Estimated by a model fitted to DFT

Compound; Symmetry; System; Functional; Remark; Result
wurtzite BeO; P63mc; C substituting for O paired with Ta in place of one Be atom; estimated HSE06; shallow levels aren't counted; (0/-1) level measured from the valence band maximum 5.61 eV
bixbyite In2O3; -; Sr on the In sublattice directly beside the Na_i defect; ML-predicted HSE06; shallow levels aren't counted; position of the +1/0 level above the VBM 0.35 eV
alpha-alumina; -; pair made of the vanadium interstitial and substitutional Ge on the Al site; ML-estimated DFT-HSE06; shallow levels aren't counted; triple acceptor level (-2/-3) above Ev 7.96 eV
β-Ga2O3; C2/m; Sc in place of one Ga atom beside Mg in place of one Ga atom; surrogate HSE06; shallow levels aren't counted; thermodynamic +1/0 level above the valence band 0.45 eV
2H-MoS2; P63/mmc; N on S's site next to Zn on Mo's site; surrogate HSE06; shallow levels aren't counted; location of ε(-2/-3) above the valence band edge 1.18 eV
HfZrO4; Pc; Ca substituting for Zr and Sc substituting for Hf side by side, an ordered alloy; estimated HSE06; shallow levels aren't counted; +1/0 ionization level above the VBM 0.7 eV
anatase TiO2; I41/amd; arsenic substituting for titanium next to a fluorine atom at an interstitial site; ML-predicted HSE06; shallow levels aren't counted; 0/-2 level relative to the VBM 3.34 eV
ferroelectric orthorhombic HfO2; -; La atom occupying a Hf site next to W in place of one Hf atom; surrogate HSE06; shallow levels aren't counted; +1/0 thermodynamic level (from VBM) 3.2 eV